| compound | space group | theory | compression modulus [GPa] |
|---|---|---|---|
| KNO4 | No. 62 | ML-r²SCAN | 17 |